Formula & Symmetry & Case & Theory & Energy separation between the deepest defect level and the nearest band edge [eV] \\
\hline
Ba3ScBi3 & Cmce & Sr on Sc's site & ML-r2SCAN+rVV10, against HSE06's band edges & 0.237 \\
ordered ZnSe$_{0.5}$S$_{0.5}$ & I$\bar{4}$2d & point defect P$_{S}$ & ML-r2SCAN, against HSE06's band edges & 0.68 \\